Estimates from a network trained on simulations for materials that may not exist

| crystal | method | remark | work of separation per unit area [J/m2] |
|---|---|---|---|
| Fe$_{2}$O$_{3}$ (0001) on a CaO (100) substrate | ML-r2SCAN+rVV10 | this method failed a lab check | 1.58 |
| NdHg (100) on a LaOF (101) substrate, coincidence cell 2 | ML-r2SCAN+rVV10 | this method failed a lab check | 1.14 |
| P42/mnm TaO2(100) on Pnma GeS(001) | ML-r2SCAN+rVV10 | this method failed a lab check | 0.44 |
| NbSe$_{2}$ (0001) on a LaB$_{6}$ (111) substrate, coincidence cell 2 | ML-r2SCAN+rVV10 | this method failed a lab check | 0.82 |
| Ti (0001) on an InGaO$_{3}$ (10$\bar{1}$0) substrate, coincidence cell 3 | ML-r2SCAN+rVV10 | this method failed a lab check | 3.97 |
| ZrTe$_{3}$ (001) on a BaO (100) substrate, coincidence cell 2 | ML-r2SCAN+rVV10 | this method failed a lab check | 0.41 |
| P-3m1 TiS2(0001) on Im-3 CoSb3(110) | ML-r2SCAN+rVV10 | this method failed a lab check | 0.82 |
| BaO$_{2}$ (001) on a HfSe$_{3}$ (001) substrate | ML-r2SCAN+rVV10 | this method failed a lab check | 0.35 |
| CuAlS$_{2}$ (101) on a HoAs (100) substrate | ML-r2SCAN+rVV10 | this method failed a lab check | 0.74 |
| Ca$_{3}$AsN (001) on a Na (110) substrate | ML-r2SCAN+rVV10 | this method failed a lab check | 0.69 |
| Ar (111) on a HfGe$_{2}$ (010) substrate | ML-r2SCAN+rVV10 | this method failed a lab check | 0.28 |
| K$_{2}$SnCl$_{6}$ (110) on an AlAs (110) substrate | ML-r2SCAN+rVV10 | this method failed a lab check | 0.57 |
| δ-NbN (100) on a hexagonal CuI (10$\bar{1}$0) substrate | ML-r2SCAN+rVV10 | this method failed a lab check | 0.73 |
| R-3m Bi2Te3(0001) on F-43m ZrCoBi(110) | ML-r2SCAN+rVV10 | this method failed a lab check | 1.17 |
| I4/mcm Ta2Ni(101) on Pa-3 MgSe2(100) | ML-r2SCAN+rVV10 | this method failed a lab check | 3.41 |
| Im-3m Li(100) on I4/mmm Pr2O2Te(102) | ML-r2SCAN+rVV10 | this method failed a lab check | 0.93 |
| Ni$_{2}$B (110) on an YSb (100) substrate | ML-r2SCAN+rVV10 | this method failed a lab check | 2.65 |
| YB$_{12}$ (100) on a Pd (100) substrate | ML-r2SCAN+rVV10 | this method failed a lab check | 4.37 |
| NbRh$_{3}$ (111) on a tetragonal MoO$_{2}$ (101) substrate | ML-r2SCAN+rVV10 | this method failed a lab check | 3.44 |
| Fd-3m Fe3O4(100) on Fd-3m Ge(110) | ML-r2SCAN+rVV10 | this method failed a lab check | 1.43 |
| InN (11$\bar{2}$0) on an InP (110) substrate | ML-r2SCAN+rVV10 | this method failed a lab check | 1.26 |
| Sc$_{2}$O$_{3}$ (110) on a Nb$_{3}$Si (100) substrate | ML-r2SCAN+rVV10 | this method failed a lab check | 2.18 |
| Ni$_{2}$In$_{3}$ (0001) on a CrB (010) substrate | ML-r2SCAN+rVV10 | this method failed a lab check | 3.19 |
| Im-3m Na(110) on I-4 ZnGa2Se4(001) | ML-r2SCAN+rVV10 | this method failed a lab check | 1.33 |